Estimates for ideal, clean interfaces

We ran ML-estimated r²SCAN+rVV10 on Fm-3m Au(110) on R-3m Ti8C5(0001) and found that its work of separation is 4.06 J/m².

When the spinel-type ZnGa2O4(001)–Au(111) interface is calculated with ML-estimated r²SCAN+rVV10 (remark: this method failed a lab check: a work of adhesion's change between two substrates), the work of separation is 1.03 J/m².

We ran ML-estimated r²SCAN+rVV10 on Cs2PtCl6(111) on Cu2MgSiS4(010) and found that its work of separation is 0.27 J/m².

When I4/mcm CoSn2(101) on I4/mcm Zr2Si(101) is calculated with ML-estimated r²SCAN+rVV10, the work of separation is 2.57 J/m².

We ran ML-estimated r²SCAN+rVV10 on the N-terminated ε-Fe2N-type Ta2N(0001)–Hf(0001) interface (remark: this method has passed no lab check, and failed one on pairs that react) and found that its work of separation is 5.42 J/m².

When Cmc21 Al4CO4(110) on R-3m LiRhO2(0001) is calculated with ML-estimated r²SCAN+rVV10, the work of separation is 1.47 J/m².

When P6/mmm YB2(11-20) on Pnma CaZrO3(100) is calculated with ML-estimated r²SCAN+rVV10 (remark: this method failed a lab check: work of separation), the work of separation is 2.26 J/m².

When IrGe(001) on RbTmS2(10-14) is calculated with ML-estimated r²SCAN+rVV10 (remark: this method failed a lab check: work of separation), the work of separation is 0.92 J/m².

When HfRu(110) on Ag2BaS2(0001) is calculated with ML-estimated r²SCAN+rVV10 (remark: this method failed a lab check: work of separation), the work of separation is 1.61 J/m².

We ran ML-estimated r²SCAN+rVV10 on I-42d AgAlTe2(101) on F-43m BeTe(110) and found that its work of separation is 0.22 J/m².

We ran ML-estimated r²SCAN+rVV10 on hexagonal CdS(0001)A on Sb2TeSe2(0001) and found that its work of separation is 0.21 J/m².

We ran ML-estimated r²SCAN+rVV10 on Cs2PtC2(10-10) on tetragonal BaTiO3(110) and found that its work of separation is 0.43 J/m².

When Pm-3m SrMg(111) on Pnma Nb2C(100) is calculated with ML-estimated r²SCAN+rVV10, the work of separation is 2.89 J/m².

We ran ML-estimated r²SCAN+rVV10 on NbGa3(101) on Nb2Se(001) and found that its work of separation is 1.63 J/m².

We ran ML-estimated r²SCAN+rVV10 on the TiSi2(010) (C54 type)–Zn(0001) interface (remark: this method has passed no lab check, and failed one on pairs that react) and found that its work of separation is 2.03 J/m².

We ran ML-estimated r²SCAN+rVV10 on Sb(0001) on Pd2B(110) and found that its work of separation is 1.23 J/m².

When C2/m MgV2O6(001) on F-43m BAs(110) is calculated with ML-estimated r²SCAN+rVV10, the work of separation is 1.39 J/m².

We ran ML-estimated r²SCAN+rVV10 on Nb(100) on Ba2CaWO6(110) (remark: this method failed a lab check: work of separation) and found that its work of separation is 2.36 J/m².

We ran ML-estimated r²SCAN+rVV10 on YZn(111) on MgPd(100) and found that its work of separation is 3.43 J/m².

When Cu(100) on CaSnF6(01-12) is calculated with ML-estimated r²SCAN+rVV10 (remark: this method failed a lab check: work of separation), the work of separation is 0.56 J/m².

We ran ML-estimated r²SCAN+rVV10 on Na(110) on TbAs(100) and found that its work of separation is 0.86 J/m².

We ran ML-estimated r²SCAN+rVV10 on Pd3Sn(100) on NbP(103) and found that its work of separation is 3.33 J/m².

When Si(100) on CuScO2(11-20) is calculated with ML-estimated r²SCAN+rVV10, the work of separation is 1.52 J/m².

We ran ML-estimated r²SCAN+rVV10 on Ru(10-10) on Au(110) and found that its work of separation is 3.27 J/m².

We ran ML-estimated r²SCAN+rVV10 on TiSe2(0001) on Ba2Nb5O9(001) and found that its work of separation is 1.3 J/m².

When ScPt(111) on In(101) is calculated with ML-estimated r²SCAN+rVV10, the work of separation is 2.29 J/m².

When LaPb3(100) on Mo2C(111) is calculated with ML-estimated r²SCAN+rVV10, the work of separation is 2.45 J/m².

When YCo5(0001) on CeO2(111) is calculated with ML-estimated r²SCAN+rVV10 (remark: this method failed a lab check: work of separation), the work of separation is 2.24 J/m².

When Cu6Sn5(110) on Ra(110) is calculated with ML-estimated r²SCAN+rVV10, the work of separation is 1.53 J/m².

When Pnma Ru2Si(010) on R-3m RbLuO2(10-14) is calculated with ML-estimated r²SCAN+rVV10 (remark: this method failed a lab check: work of separation), the work of separation is 0.89 J/m².

We ran ML-estimated r²SCAN+rVV10 on I4/mmm TiGa3(101) on I-42m Cu2CdSiTe4(110) (remark: this method failed a lab check: work of separation) and found that its work of separation is 1.32 J/m².

When Pnnm CrB4(100) on P63/mmc NiAs(10-10) is calculated with ML-estimated r²SCAN+rVV10, the work of separation is 2.93 J/m².